Estimates from a network trained on simulations for materials that may not exist (not simulated directly)

Calculations on NaLi2ScAs2 (P-3m1) with ML-r²SCAN+SOC yield a spin-splitting energy ΔE (CB) of 0 meV.